Estimates, from a fitted model

ML-estimated formation enthalpy per atom [eV per atom]
Pt2Au3: 0.02
CsInO2: -1.77
AlPt7: -0.33
PbMo4S7Se3: -0.75
KYI4O12: -1.04
CaGa3: -0.41
WCr2: 0.05
Ti1.007Te0.12S1.88: -1.41
BaZnSbCl: -1.41
InGePt: -0.46
SmWBrO4: -2.71
YbTe3: -0.92
Si0.08V0.92: -0.17
ZrSc: -0.12
Ca(OBr)2: -1.48
Co3Ga: -0.17
Mg9Zr6B6N20: -1.35
Li0.91In1.09: -0.28
RbFe(SO4)2: -1.77
Fe0.06Ni1.94P2S6 (space group C2/m): -0.44
NbP0.874Y0.076: -1.00
GePt2: -0.39
SrBi2O4: -1.82
Gd5Pb4: -0.67
NaSmI2F14: -2.37
H4TeBr2O6: -0.76
Cu2Bi: 0.07
PbGa2O5: -1.73
CaBI3Cl2: -1.21
NaBr0.196Cl1.764: -1.46
SmHg: -0.60
cubic Co2TiFe (space group Fm-3m, cubic): -0.31